# Estimates from a network trained on simulations (not first-principles results)

Ni2NaO4 (C2) | ML-r2SCAN+U and HSE06 | high-frequency dielectric constant ε∞ 5.51
Sr3MnTc2O9 (P2/c) | ML-r²SCAN | high-frequency dielectric constant ε∞ 8.8
BiPrAs2O8 (P-1) | ML-r²SCAN | high-frequency dielectric constant ε∞ 3.97
magnesium arsenide (P-3m1) | ML-r²SCAN | r2SCAN high-frequency relative permittivity 9.0
Na2HAsO3·5H2O (Pmn21) | ML-r2SCAN and r2SCAN+rVV10 | high-frequency dielectric constant ε∞ 2.23
Zr3Dy4Sr2S14 (P-1) | ML-HSE06 | high-frequency dielectric constant ε∞ 5.94
Bi3AcS6 (P2_1/m) | ML-r2SCAN and r2SCAN+rVV10 | high-frequency dielectric constant ε∞ 9.0
PuZnKTe3 (Cmcm) | ML-HSE06 | high-frequency dielectric constant ε∞ 6.33
YCsSi4O10 (I-42m) | ML-r²SCAN | r2SCAN high-frequency relative permittivity 2.49
NaZn2(HPO4)(PO4) (P-1) | ML-HSE06 | high-frequency dielectric constant ε∞ 2.39
GeWF6 (R-3) | ML-HSE06 | high-frequency dielectric constant ε∞ 2.77
Ta4Li3O12 (P1) | ML-HSE06, on the structure from r2SCAN | high-frequency dielectric constant ε∞ 4.64
TiFeMoO4 (Fdd2) | ML-r2SCAN+U and HSE06 | high-frequency dielectric constant ε∞ 6.56
BeGeN2 (P-1) | ML-r²SCAN | r2SCAN high-frequency relative permittivity 4.83
Al2Ag2TeS3 (C2) | ML-r²SCAN | high-frequency dielectric constant ε∞ 5.88
ordered Sb2Se2.625S0.375 (P-1) | ML-r2SCAN and r2SCAN+rVV10 | high-frequency dielectric constant ε∞ 14.0